Estimated by a model fitted to DFT

{"compound": "cubic ZrO₂(110) covered by VB(010)", "method": "ML-estimated r2SCAN+rVV10", "remark": "this method failed a lab check: work of separation", "work of separation (WoS) [J m-2]": 2.46}
{"compound": "RuO₂(101) covered by WSi₂(001)", "method": "ML-estimated r2SCAN+rVV10", "work of separation (WoS) [J m-2]": 3.33}
{"compound": "Sc₂O₂S(0001) covered by TbZn(110)", "method": "ML-estimated r2SCAN+rVV10", "remark": "this method failed a lab check: work of separation", "work of separation (WoS) [J m-2]": 1.27}
{"compound": "Ir(001) deposited on LaGaO₃(120) (orthorhombic perovskite type)", "method": "ML-estimated r2SCAN+rVV10", "remark": "this method failed a lab check: a work of adhesion's change between two substrates", "interfacial cleavage energy [J m-2]": 1.76}
{"compound": "Sr₂Sn(001) covered by NbP(101)", "method": "ML-estimated r2SCAN+rVV10", "remark": "this method failed a lab check: work of separation", "work of separation (WoS) [J m-2]": 1.73}
{"compound": "P63/mmc Lu(0001) on Fd-3m Fe3O4(110)", "method": "ML-estimated r2SCAN+rVV10", "work of separation (WoS) [J m-2]": 3.81}
{"compound": "P-6m2 LiPd(10-11) on I4/mcm Mo5Si3(100)", "method": "ML-estimated r2SCAN+rVV10", "work of separation (WoS) [J m-2]": 2.92}
{"compound": "Si₃Ge(210) [diamond structure (310)] covered by Pd(100)", "method": "ML-estimated r2SCAN+rVV10", "remark": "this method failed a lab check: work of separation", "work of separation (WoS) [J m-2]": 4.09}